Rough figures, taken from calculations and perturbed at random.

Checked the approximate r2SCAN unrelaxed W_sep for largely disordered NbTl on amorphous Al2O3 with 4.5 O/nm² between them (remark: a learned potential made the glass) and got about 2.06 J m-2.
Entry for largely disordered NiPb on amorphous HfO2 with 7 O/nm² between them (remark: a learned potential made the glass): approximate r2SCAN unrelaxed W_sep = 1.69 J m-2.
With the approximate r2SCAN functional, the unrelaxed W_sep for NiTi on amorphous ZrO2 (remark: a learned potential made the glass) works out to about 3.96 J m-2.
Property: unrelaxed W_sep; system: the crystalline VWC2/amorphous Al2O3 interface, interfacial oxygen 7 nm⁻² (remark: a learned potential made the glass); approximate r2SCAN value: about 1.83 J m-2.
Method: approximate r2SCAN; property: unrelaxed W_sep; structure: the crystalline Mg/amorphous Al2O3 interface (remark: a learned potential made the glass); value: about 0.77 J m-2.
We consider the crystalline AlTi/amorphous HfO2 interface (remark: a learned potential made the glass), for which the approximate r2SCAN unrelaxed W_sep is 2.71 J m-2.
As for the Pb(111)/ML α-In2Se3 (tetrahedral In down) contact, the unrelaxed work of adhesion with approximate r2SCAN+rVV10 comes out at 0.6 J m-2.
The unrelaxed work of adhesion obtained with approximate r2SCAN+rVV10 for the Cu(110)/ML MoSi2N4 contact is 1.14 J m-2.
Q: What is the approximate r2SCAN+rVV10 unrelaxed work of adhesion for the IrTe2/ML α-In2Se3 (octahedral In down) contact? A: about 0.19 J m-2.
Approximate r2SCAN predicts the unrelaxed W_sep for crystalline IrRu on amorphous HfO2 with 2 O/nm² between them (remark: a learned potential made the glass) to be 1.08 J m-2.
If you need the unrelaxed work of adhesion for the CoSi2(111)/ML GaSe contact, approximate r2SCAN+rVV10 gives about 0.52 J m-2.
System: the largely disordered SrZr/amorphous ZrO2 interface, interfacial oxygen 4.5 nm⁻² (remark: a learned potential made the glass); functional: approximate r2SCAN; unrelaxed W_sep: about 3.8 J m-2.
For a system consisting of the PtTe/ML WSSe (Se side down) contact, the approximate r2SCAN+rVV10 unrelaxed work of adhesion is about 0.42 J m-2.
The approximate r2SCAN+rVV10 unrelaxed work of adhesion for the Sn(101)/ML SnSe2 contact is about 0.07 J m-2.
Applied to the CaTi/amorphous SiO2 interface (remark: a learned potential made the glass), approximate r2SCAN gives the unrelaxed W_sep as 2.41 J m-2.
For the unrelaxed work of adhesion for the As(0001)/ML MoSSe (S side down) contact, the approximate r2SCAN+rVV10 value is 0.0 J m-2.
